Estimates for ideal, clean interfaces

bcc W(100)/LaGa₂(0001) interface | ML-estimated r2SCAN+rVV10 | work of separation 3.7 J/m²
Ta₃AlC₂(0001)/TaB₂(101̄1) interface | ML-estimated r2SCAN+rVV10 | work of separation 5 J/m²
Mo₃Si(111)/Mo₃Ge(111) interface | ML-estimated r2SCAN+rVV10 | work of separation 5.5 J/m²
RbLuSe₂(0001)/Na₂S(111) interface | ML-estimated r2SCAN+rVV10 | work of separation 0.5 J/m²
Mo₃B₂(201)/cubic ZrO₂(110) interface | ML-estimated r2SCAN+rVV10 (remark: this method failed a lab check: work of separation) | work of separation 2.1 J/m²
I4/m Ti4O5(001) on Fm-3m PtIn2(110) | ML-estimated r2SCAN+rVV10 | work of separation 1.6 J/m²
LaNi₂(100)/MnAs(101̄0) interface | ML-estimated r2SCAN+rVV10 | work of separation 2.4 J/m²
TbZn(110)/LiOH(001) interface | ML-estimated r2SCAN+rVV10 (remark: this method failed a lab check: work of separation) | work of separation 0.9 J/m²
Cu(001) on Al2O3(01−12) (corundum structure) | ML-estimated r2SCAN+rVV10 (remark: this method failed a lab check: a work of adhesion's change between two substrates) | work of separation 1.1 J/m²
Pm-3m ScPt3(100) on C2/m TiO(20-1) | ML-estimated r2SCAN+rVV10 | work of separation 3.7 J/m²
P4/mcc TaTe4(100) on I-4 Ni3P(110) | ML-estimated r2SCAN+rVV10 | work of separation 1 J/m²
tetragonal MoO₂(101)/RhTe(101̄0) interface | ML-estimated r2SCAN+rVV10 | work of separation 0.9 J/m²
FeNi(101)/AgInO₂(011̄2) interface | ML-estimated r2SCAN+rVV10 (remark: this method failed a lab check: work of separation) | work of separation 2 J/m²
YAg(100)/rhombohedral Ga₂O₃(011̄2) interface | ML-estimated r2SCAN+rVV10 (remark: this method failed a lab check: work of separation) | work of separation 3.5 J/m²
Ti₆Ge₅(110)/ThTe(110) interface | ML-estimated r2SCAN+rVV10 | work of separation 2 J/m²
Fm-3m SrF2(110) on Pbcn CaB2O4(001) | ML-estimated r2SCAN+rVV10 | work of separation 0.6 J/m²
SrMg(110)/Zn₂SnO₄(001) [spinel (100)] interface | ML-estimated r2SCAN+rVV10 (remark: this method failed a lab check: work of separation) | work of separation 2.5 J/m²
TmMg(110)/V(110) interface | ML-estimated r2SCAN+rVV10 | work of separation 3.2 J/m²
Bi₂Ir₂O₇(100)/Ta₃Al₂C(100) interface | ML-estimated r2SCAN+rVV10 | work of separation 5 J/m²
Imm2 SrSi6N8(100) on I-42d CuInS2(101) | ML-estimated r2SCAN+rVV10 | work of separation 1.5 J/m²
P63/m Nb3Se4(11-20) on P63/mmc Al5C3N(0001) | ML-estimated r2SCAN+rVV10 (remark: this method failed a lab check: work of separation) | work of separation 0.4 J/m²
W₂C(010)/Hf₂Ge(112) interface | ML-estimated r2SCAN+rVV10 | work of separation 5.3 J/m²
FeNi₃(110)/ZnWO₄(010) interface | ML-estimated r2SCAN+rVV10 (remark: this method failed a lab check: work of separation) | work of separation 1.4 J/m²
Ca(001) on RhSi(001) (FeSi structure) | ML-estimated r2SCAN+rVV10 (remark: this method has passed no lab check, and failed one on pairs that react) | work of separation 2.4 J/m²
SiTe₂(101̄0)/triclinic HfZrO₄(101) [baddeleyite (-101)] interface | ML-estimated r2SCAN+rVV10 (remark: this method failed a lab check: work of separation) | work of separation 0.5 J/m²
I4/mcm CoSn2(110) on P212121 BeO2H2(101) | ML-estimated r2SCAN+rVV10 (remark: this method failed a lab check: work of separation) | work of separation 0.4 J/m²
cubic La(111)/ScSi(001) interface | ML-estimated r2SCAN+rVV10 | work of separation 2.1 J/m²
Pa-3 PdSb2(110) on P63/mmc CuS(0001) | ML-estimated r2SCAN+rVV10 | work of separation 1.2 J/m²
Fm-3m Rh2P(110) on P-3m1 CaI2(0001) | ML-estimated r2SCAN+rVV10 (remark: this method failed a lab check: work of separation) | work of separation 0.4 J/m²
Zr(0001)/Ti-terminated Ti₃AlC₂(0001) | ML-estimated r2SCAN+rVV10 (remark: this method has passed no lab check, and failed one on pairs that react) | work of separation 3.9 J/m²
P4/mbm Mo3B2(100) on P4/mmm PdHg(101) | ML-estimated r2SCAN+rVV10 | work of separation 3 J/m²
Au(001) on B-ended ZrB2(0001) (aluminium diboride structure) | ML-estimated r2SCAN+rVV10 (remark: this method has passed no lab check, and failed one on pairs that react) | work of separation 3.1 J/m²